ErRu2P2 (erbium ruthenium phosphide) in I4/mmm, No. 139 | ML-r²SCAN | unscreened plasma frequency 4.40 eV
Ca3C2TiN6 in C2/m, No. 12 | ML-r²SCAN | ΔEf -1.12 eV atom⁻¹
Al2Se (aluminum selenide) in R-3, No. 148 | ML-r2SCAN+rVV10 | ΔEf -0.34 eV atom⁻¹
Sn3Nb/a-SiO2 gate stack | ML-r²SCAN (remark: a learned potential made the glass; this method failed a lab check) | WF_eff 4.24 eV